Neural-network predictions for known or invented materials (not calculations).

SrY2Pd2 (P4/mbm)
functional: ML-r²SCAN
remark: probably metallic, and in good metals electrons carry most of the heat
theoretical minimum κ_L: 0.42 W/m-K

CoLaGe (Imma)
functional: ML-r²SCAN
remark: probably metallic, and in good metals electrons carry most of the heat
theoretical minimum κ_L: 0.67 W/m-K

NiY2Te (Cmcm)
functional: ML-r2SCAN+rVV10
remark: probably metallic, and in good metals electrons carry most of the heat
theoretical minimum κ_L: 0.58 W/m-K

BaCuLa4O8 (Pmc21)
functional: ML-r²SCAN
theoretical minimum κ_L: 0.9 W/m-K

GaTlO2 (P21/m)
functional: ML-r²SCAN
theoretical minimum κ_L: 0.64 W/m-K

ThZr2Sc5Pd4 (P21/m)
functional: ML-r²SCAN
remark: probably metallic, and in good metals electrons carry most of the heat
theoretical minimum κ_L: 0.61 W/m-K

Al4V3Rh (I4/mmm)
functional: ML-r²SCAN
remark: probably metallic, and in good metals electrons carry most of the heat
theoretical minimum κ_L: 1.4 W/m-K

MnZr6Sb2 (P-62m)
functional: ML-r²SCAN
remark: probably metallic, and in good metals electrons carry most of the heat
theoretical minimum κ_L: 0.77 W/m-K

W4Rh3Cr (P4/mmm)
functional: ML-r²SCAN
remark: probably metallic, and in good metals electrons carry most of the heat
theoretical minimum κ_L: 1.1 W/m-K

AgCoRu4 (P4/mmm)
functional: ML-r²SCAN
remark: probably metallic, and in good metals electrons carry most of the heat
theoretical minimum κ_L: 1.2 W/m-K

Ca8Bi4H2O (I4/mmm)
functional: ML-r2SCAN+rVV10
theoretical minimum κ_L: 0.60 W/m-K

Co6Mn9Ti5P10 (Pm)
functional: ML-r²SCAN
remark: probably metallic, and in good metals electrons carry most of the heat
theoretical minimum κ_L: 1.5 W/m-K

CuRu3Y2 (R-3m)
functional: ML-r²SCAN
remark: probably metallic, and in good metals electrons carry most of the heat
theoretical minimum κ_L: 0.72 W/m-K

Ga3PtHf2 (Cm)
functional: ML-r²SCAN
remark: probably metallic, and in good metals electrons carry most of the heat
theoretical minimum κ_L: 0.75 W/m-K

GaCu2RuSc4 (R-3m)
functional: ML-r²SCAN
remark: probably metallic, and in good metals electrons carry most of the heat
theoretical minimum κ_L: 0.9 W/m-K

CdLa (P21/m)
functional: ML-r²SCAN
remark: probably metallic, and in good metals electrons carry most of the heat
theoretical minimum κ_L: 0.36 W/m-K

Ba9Nb2(N3)N9 (Pbcm)
functional: ML-r²SCAN
theoretical minimum κ_L: 0.65 W/m-K

Ga2BP3O12 (P63/m)
functional: ML-r²SCAN
theoretical minimum κ_L: 1.6 W/m-K

Mg3TaCrSb (P3m1)
functional: ML-r²SCAN
remark: probably metallic, and in good metals electrons carry most of the heat
theoretical minimum κ_L: 0.75 W/m-K

Nd5As2O10Br (C2/m)
functional: ML-r²SCAN
theoretical minimum κ_L: 0.9 W/m-K

RhCu4In3Al2Sr2 (Cmmm)
functional: ML-r²SCAN
remark: probably metallic, and in good metals electrons carry most of the heat
theoretical minimum κ_L: 0.70 W/m-K

Nb2Y2SiGe (R3m)
functional: ML-r²SCAN
remark: probably metallic, and in good metals electrons carry most of the heat
theoretical minimum κ_L: 0.81 W/m-K

AuAg2PdBa6 (P21/c)
functional: ML-r²SCAN
remark: probably metallic, and in good metals electrons carry most of the heat
theoretical minimum κ_L: 0.23 W/m-K

Ag2CuMg3Y3 (P-62m)
functional: ML-r²SCAN
remark: probably metallic, and in good metals electrons carry most of the heat
theoretical minimum κ_L: 0.58 W/m-K

PtCrTiZrHf2 (Pm)
functional: ML-r²SCAN
remark: probably metallic, and in good metals electrons carry most of the heat
theoretical minimum κ_L: 0.68 W/m-K

Hf7N8 (P-1)
functional: ML-r²SCAN
remark: probably metallic, and in good metals electrons carry most of the heat
theoretical minimum κ_L: 1.4 W/m-K

Ga2RhSc8 (C2/m)
functional: ML-r²SCAN
remark: probably metallic, and in good metals electrons carry most of the heat
theoretical minimum κ_L: 0.79 W/m-K

Be3Ir2Ca (P6/mmm)
functional: ML-r²SCAN
remark: probably metallic, and in good metals electrons carry most of the heat
theoretical minimum κ_L: 0.9 W/m-K

Pt4Ca5Sr5O18 (P321)
functional: ML-r²SCAN
theoretical minimum κ_L: 1.0 W/m-K

Ga4RhPt3Ba2 (P-4m2)
functional: ML-r²SCAN
remark: probably metallic, and in good metals electrons carry most of the heat
theoretical minimum κ_L: 0.52 W/m-K

MnCu2O3 (Fdd2)
functional: ML-r²SCAN
theoretical minimum κ_L: 1.1 W/m-K

Zn2Sr3S4 (C2/m)
functional: ML-r2SCAN+rVV10
theoretical minimum κ_L: 0.69 W/m-K